# Surrogate-model predictions for possibly hypothetical materials

| Formula | Theory | Remark | n-type Schottky barrier height [eV] |
|---|---|---|---|
| TiFe₂ on a germanium(111) substrate | ML-r2SCAN with HSE06 band edges | this method failed a lab check | 0.44 |
| Mo₈P₅ on a SiGe(110) substrate | ML-r2SCAN with HSE06 band edges | this method failed a lab check | 0.69 |
| molybdenum monoboride on a 6H-SiC(000-1) substrate | ML-r2SCAN with HSE06 band edges | this method failed a lab check | 1.05 |
| YRh₂ on a c-BN(001) substrate | ML-r2SCAN with HSE06 band edges | this method failed a lab check | 3.82 |
| MoPt₂Si₃ on a 3C-SiC(100) substrate | ML-r2SCAN with HSE06 band edges | this method failed a lab check | 0.53 |
| Au₅Sn on a cadmium telluride (001) substrate | ML-r2SCAN with HSE06 band edges | this method failed a lab check | 0.39 |
| NbRh on an aluminum phosphide (001) substrate | ML-r2SCAN with HSE06 band edges | this method failed a lab check | 0.67 |
| lanthanum dicarbide on a silicon(100) substrate | ML-r2SCAN with HSE06 band edges | this method failed a lab check | 0.23 |